Estimates, from a fitted model

# ML-estimated Debye temperature [K]
Ag2 Ce2 O1 Te2: 191
Ta0.9Re0.1: 274
AlNi0.2Cu0.8: 450
Ta6 Zn7: 346
NdRu0.08Rh0.92Si3: 393
O9 Tb8: 363
La0.623Pr0.267Fe4Sb12.02 [Im-3]: 304
B3 O2: 861
Cl11 Ga1 Zr2: 180
Ca2 S4 Sn1 Te2 Tl4: 158
Ga2 Ge2 Mn5 Ni1: 361
Ba2CuTe0.52W0.48O6: 352
hexagonal B1 Ca1 Pd3 [P-62m]: 263
V0.99Ta0.01Tc: 496
Pr0.294La0.686Sb0.81Se1.21: 230
As1 Ir1 Pt1: 284
Co0.9Ni0.1Te1.88: 260
Gd3Nb6Co5O27: 475
La3Ni1.7955Co0.0945Ge7: 317
Ba1 Cl1 Te5: 155
Ge2 Li2 O1 Sb2: 231
Fe10 Nb2 Sm1: 374
Mn2.99Co0.01TeO6: 432
Cu2 Mo3 N1: 431
Cu6 Ho1 Y1: 269
Ba2Be0.04Fe0.96O6Sb: 447
Co1.68Fe0.32CrGa: 395
Na1 Sb2 Sn2: 171
Mg2SiS4: 420
Al2 Ge1 S6 Sr1: 311
Eu1 Fe2 Sb2: 201
SbIr: 256